Machine-learning estimates, not calculations

| crystal | space group | system | theory | remark | result |
|---|---|---|---|---|---|
| HfO2 | Pca21 | substitutional W on the Hf sublattice paired with W substituting for Hf | surrogate HSE06 | shallow levels aren't counted | +1/0 charge-state transition energy above the VBM 3.56 eV |
| Hf0.5Zr0.5O2 in hafnia's polar orthorhombic form, with Hf and Zr in alternate (001) planes | - | complex of As replacing a Zr atom and Ta on the Hf site | estimated HSE06 | shallow levels aren't counted | +2/0 ionization level above the VBM 3.33 eV |
| C | Fd-3m | Ag in place of one C atom next to a Be atom occupying a C site | surrogate HSE06 | shallow levels aren't counted | (+1/0) level measured from the valence band maximum 0.78 eV |
| 4H-SiC | P6₃mc, no. 186 | complex of an interstitial vanadium atom and Mg substituting for C | ML-DFT-HSE06 | shallow levels aren't counted | (+2/+1) CTL above the VBM 0.83 eV |
| monoclinic ZrO2 | - | In occupying one Zr site and the Mg-on-Zr substitution on neighbouring sites | estimated HSE06 | shallow levels aren't counted | ε(0/-1) referenced to the valence band edge 1.01 eV |
| wurtzite AlN | - | complex of Ti substituting for Al and an interstitial Be atom at nearest-neighbour separation | surrogate HSE06 | shallow levels aren't counted | ε(+1/0) referenced to the valence band edge 4.05 eV |
| hexagonal La2O3 | - | I atom occupying an O site beside F replacing an O atom | surrogate HSE06 | shallow levels aren't counted | thermodynamic charge transition level (0/-2) from the valence band 4.95 eV |
| wurtzite ZnO | P63mc | vacant Zn site in the first coordination shell of K substituting for Zn | ML-HSE06 | shallow levels aren't counted | (0/-1) level measured from the valence band maximum 0.97 eV |
| theta-Al2O3 | C2/m | Ge_Al-N_O pair | estimated HSE06 | shallow levels aren't counted | thermodynamic 0/-2 level above the valence band 6.1 eV |
| InGaZnO4 | P2/m | complex of Nb on the Ga site and S in place of one O atom, an ordered alloy | ML-HSE06 | shallow levels aren't counted | transition level above valence band (+6/+4) 0.15 eV |
| bixbyite In2O3 | - | sulfur substituting for oxygen next to tin substituting for indium | surrogate HSE06 | shallow levels aren't counted | transition level above valence band (+5/+3) 0.52 eV |
| diamond-cubic Ge | Fd-3m | 1NN complex of Al substituting for Ge with a single Be interstitial | ML-predicted HSE06 | shallow levels aren't counted | +1/-1 thermodynamic level (from VBM) 0.66 eV |
| zinc-blende GaAs | F-43m | substitutional C on the Ga site paired with the P-on-As substitution at nearest-neighbour distance | estimated HSE06 | shallow levels aren't counted | transition level above valence band (0/-1) 1.12 eV |
| zinc-blende ZnSe | F-43m | Ga on Zn's site next to Ge on Zn's site | ML-HSE06 | shallow levels aren't counted | transition level above valence band (+3/+1) 1.05 eV |
| hexagonal GaN | - | Fe-on-Ga substitution adjacent to the Hf_Ga substitutional defect | surrogate HSE06 | shallow levels aren't counted | transition level above valence band (+1/0) 2.14 eV |
| bulk 2H-MoS2 | - | nearest-neighbor pair of tin substituting for molybdenum and arsenic on the molybdenum site | ML-HSE06 | shallow levels aren't counted | ε(-2/-3) − E_V 1.19 eV |